Surrogate-model predictions for real and hypothetical materials (not first-principles results).

- orthorhombic Nd₂Pd₂S (space group Immm, No. 71): ML-r²SCAN ε″ (interband, 5 eV) 7.4
- tetragonal Hf₂TiCoN (space group P4/mmm, No. 123): ML-r²SCAN ε″ (interband, 5 eV) 8.4
- orthorhombic PrIr₃Pd₆ (space group Pmmn, No. 59): ML-r²SCAN ε″ (interband, 5 eV) 6.7
- tetragonal Y₂CoSe₈ (space group P4/mmm, No. 123): ML-r²SCAN ε″ (interband, 5 eV) 6.9
- monoclinic Ag₂Ta₃ (space group C2/m, No. 12): ML-r²SCAN ε″ (interband, 5 eV) 11
- tetragonal Y₅CuAg₄ (space group P4/mmm, No. 123): ML-r²SCAN ε″ (interband, 5 eV) 5.7
- monoclinic Cu₃GeSeS₃ (space group Cm, No. 8): ML-r²SCAN ε″ (interband, 5 eV) 7.1
- orthorhombic NiAgSn₂ (space group Cccm, No. 66): ML-r²SCAN ε″ (interband, 5 eV) 6.5
- V2CoSi6 (space group C222): ML-r²SCAN ε″ (interband, 5 eV) 23
- orthorhombic ordered LaAl₀.₇₅Ga₀.₂₅Zn₂Ag (space group Cmc2₁, No. 36): ML-r²SCAN ε″ (interband, 5 eV) 6.9
- cubic Zr₂Ti₂AlSe₈ (space group F4̄3m, No. 216): ML-r²SCAN ε″ (interband, 5 eV) 9
- Sc4Ir3Sn (space group P4/mmm): ML-r²SCAN ε″ (interband, 5 eV) 16
- tetragonal Nb₂IrAu (space group P4/mmm, No. 123): ML-r²SCAN ε″ (interband, 5 eV) 12
- monoclinic La₂Ir₂P₂B (space group C2/m, No. 12): ML-r²SCAN ε″ (interband, 5 eV) 9
- tetragonal Sr₃LaGa₄ (space group P4/mmm, No. 123): ML-r²SCAN ε″ (interband, 5 eV) 4.5
- tetragonal Yb₂MgNi₄Sr₃ (space group P4̄m2, No. 115): ML-r²SCAN ε″ (interband, 5 eV) 2.5